RhPtAl₂ intermetallic (P4/mmm) | ML-r²SCAN | Fermi-level density of states: 0.357 per eV per atom
calcium zinc sulfide CaZnS₂ (P3₁21), evaluated at temperature T = 300 K | ML-r²SCAN | median lifetime of heat-carrying phonons: 5.3 ps
Mg5B4 (P6/mmm) | ML-r²SCAN | interband imaginary permittivity ε″ at 1.25 eV: 23.5
strontium zinc molybdenum oxide Sr₃ZnMo₄O₁₆ (P1̄) | ML-r²SCAN | energy distance from the lowest conduction band to the next: 0.04 eV
C₉H₉ClAtN₅ (P1̄) | ML-r²SCAN+rVV10 | electron DOS effective mass: 6.7 m0
RbAtCl₆ (R3̄m) | ML-r²SCAN + SOC | conduction-band spin splitting Δ_c: 0.0 meV
MgAg₅Al₂ intermetallic (I4/mmm) | ML-r²SCAN | interband imaginary permittivity ε″ at 0.5 eV: 39.8
C₁₁H₁₄N₂O (C2/c) | ML-HSE06 | estimated E_g^dir (with SOC): 4.69 eV
AlNbInCo intermetallic (P4mm) | ML-r²SCAN | interband imaginary permittivity ε″ at 1 eV: 31.0
C₂H₅Cu₂N₅O₅S (P2₁/c) | ML-r²SCAN+rVV10 shifted to the HSE06 gap | Abbe number: 19.3
V₂NiAg₂BaO₈ (P3̄) | ML-r²SCAN shifted to the HSE06 gap | Abbe number: 22.3
MgRhIrGa₂ intermetallic (I4̄m2) | ML-r²SCAN | ρλ product along the least favorable axis: 35.0 ×10⁻¹⁶ Ω m²
TaO2 (I41/a), (110) surface, from the bulk band edges | ML-r²SCAN | EA: 3.87 eV
BaAg₄ intermetallic (P2₁/m) | ML-r²SCAN | R(650 nm): 67.5 %
Tl₆S₁₆O (P4₂/ncm), evaluated at temperature T = 300 K | ML-r²SCAN+rVV10 | wavenumber below which vibrational modes carry 90% of the heat current: 95 cm^-1
NaRbSF₆ (P312) | ML-r²SCAN | c-axis hole effective mass: 22.7 m0
Co₂Bi intermetallic (P4/nmm) | ML-r²SCAN | ε′(633 nm): -5.3
lanthanum silver zinc silicide La₃Ag₂Zn₂Si₄ (Immm) | ML-r²SCAN | energy of cohesion: 4.15 eV atom⁻¹
Ba2AlGa3AgF2 (P-6m2) | ML-r²SCAN | heat of formation with spin-orbit effects included: -1.52 eV atom⁻¹
BiMnSr₅S₄O₄ (P3̄m1) | ML-r²SCAN | highest spin moment in any atom-centred sphere: 3.58 μB
ErH₆B (Pban) | ML-r²SCAN + SOC | conduction-band spin splitting Δ_c: 0.0 meV
Lu8In7GaO24 (P63cm) | ML-r²SCAN | amorphous limit of the lattice thermal conductivity: 1.12 W/(m K)
barium palladium germanide Ba₂Pd₃Ge₅ (P4̄m2) | ML-r²SCAN | plasmonic figure of merit −ε′/ε″ at 633 nm: 0.46
InCu6O8Cl (Fm-3m) | ML-r²SCAN | magnetic polarization J: 0.132 T
Sr2As2RuRhN (Pmmm) | ML-r²SCAN | interband imaginary permittivity ε″ at 0.5 eV: 26.8
Ba2SnOH6 (Cc) | ML-r²SCAN | max. e31,f (clamped film): 0.38 C/m²
Hf₄InN₂S (P6̄m2), (0001)-oriented surface | ML-r²SCAN | mean in-plane tensile surface stress: 1.96 N/m
iron vanadium phosphide FeVP₂ (P4̄m2) | ML-r²SCAN+rVV10 | elastic modulus c33: 230 GPa
CaSeO₃ (P2₁/m) | ML-r²SCAN | c_V(298 K): 0.584 J g⁻¹ K⁻¹
Nb₃C₂P (P6₃/mmc) | ML-r²SCAN | elastic modulus c12: 147 GPa
AuPd₆Fe₂Ga₃Ba₂₀ (Cmm2) | ML-r²SCAN | root mean square (RMS) electron velocity on the Fermi surface: 1.85 ×10⁵ m/s
Sr₂SnS₄ (100) with a Ba₃As₂O₈ (011̄2) overlayer | ML-r²SCAN+rVV10 | closest atomic contact across the interface: 2.47 Å